# Surrogate-model predictions for known or invented materials

ML-r2SCAN+U predicts that SrSbO$_2$Cl (Cmcm) has a vibrational free energy (298 K) of 3 meV/atom.